# Predictions of a model fitted to DFT (not first-principles results)

Ti-terminated PbTiO$_{3}$(100) with a Nb(110) overlayer by ML-r²SCAN+rVV10 with HSE06 band edges -> electron barrier 0.3 eV